Surrogate-model predictions

gallium antimonide-I, Mg-Zr pair (MgGa–ZrGa) by estimated HSE → binding energy for E$_{F}$ at the VBM (positive = bound) 0.24 eV
h-boron nitride (P6$_{3}$/mmc, no. 194), C-Zr pair (CN–ZrB) by surrogate HSE → binding energy for E$_{F}$ at midgap (positive = bound) 1.79 eV
SnO (P4/nmm), Mg migration by the interstitial mechanism, tetragonal, charge +2 by surrogate r²SCAN → migration barrier 0.66 eV
wurtzite zinc(II) oxide, diffusion of O-site N via O vacancies, triply positive by surrogate HSE → migration barrier 1.61 eV
wurtzite beryllia, diffusion of Be-site Y via Be vacancies, singly negative by ML-r²SCAN → migration barrier 2.48 eV
β-gallium(III) oxide, Mn-Na pair (Mn$_{i}$–Na$_{i}$) by ML-HSE (remark: shallow levels aren't counted) → double donor level (2+/+) above E$_{v}$ 3.23 eV
2H-tungsten disulphide (P6$_{3}$/mmc, no. 194), Al-As pair (AlW–AsW) by estimated HSE → binding energy for neutral defects (positive = bound) 0.14 eV
m-hafnia, Cr-N pair (Cr$_{i}$–N$_{i}$) by ML-predicted HSE (remark: shallow levels aren't counted) → donor level (+/0) above E$_{v}$ 3.13 eV
wurtzite gallium(III) nitride, Ag-Lu pair (AgGa–LuGa) by estimated HSE → binding energy for E$_{F}$ at the VBM (positive = bound) 0.05 eV
ZnS (F-43m), As migration by the interstitial mechanism, zinc-blende, charge -1 by ML-r²SCAN → migration barrier 0.76 eV
m-zirconium dioxide, Cu-W pair (CuZr–WZr) by ML-estimated HSE (remark: shallow levels aren't counted) → double donor level (2+/+) above E$_{v}$ 0.6 eV
alpha-aluminum oxide (R$\bar{3}$c, no. 167), Fe-K pair (Fe$_{Al}$–K$_{i}$) by estimated HSE → binding energy for neutral defects (positive = bound) 4.65 eV
c-silicon, Cr-Cr pair (Cr$_{i}$–Cr$_{i}$) by ML-estimated HSE (remark: shallow levels aren't counted) → donor level (+/0) above E$_{v}$ 0.99 eV
α-germanium, Si-Sr pair (SiGe–SrGe) by ML-predicted HSE → binding energy for Si$_{Ge}^{0}$ + Sr$_{Ge}^{2-}$ ⇌ (Si$_{Ge}$–Sr$_{Ge}$)$^{2-}$ (positive = bound) 0.03 eV
zinc-blende indium(III) phosphide, interstitial Pt diffusion, net charge 0 by surrogate HSE → migration barrier 0.73 eV
HfZrO$_{4}$ (HZO) (Pc, no. 7), Sr-Te pair (SrHf–TeO), long-range-ordered alloy by ML-predicted HSE (remark: shallow levels aren't counted) → transition level (2-/4-) above E$_{v}$ 5.44 eV